Machine-learning estimates, not calculations

Crystal	Functional	Remark	Ideal work of separation [J/m²]
orthorhombic Nb2C(011) on top of hexagonal NiAs(10-11)	estimated r2SCAN+rVV10	-	2.89
CdI2-type PdTe2(0001) on top of tetragonal NbAs(001)	estimated r2SCAN+rVV10	-	2.73
Pnnm FeP2(010) on Pnma LaLuO3(100)	estimated r2SCAN+rVV10	-	1.14
bct In(001) on top of D8m W5Si3(101)	estimated r2SCAN+rVV10	-	2.26
tetragonal FePt(001) on top of hexagonal Ru(0001)	estimated r2SCAN+rVV10	-	5.11
Pm-3m NbIr3(111) on I4/mmm ZrAl3(001)	estimated r2SCAN+rVV10	-	4.77
R-3m Ba2PCl(10-14) on P42/mnm MgSb2O6(001)	estimated r2SCAN+rVV10	-	2.12
inverse perovskite Ti3InN(100) on top of rhombohedral GeTe(11-20)	estimated r2SCAN+rVV10	this method failed a lab check: work of separation	2.33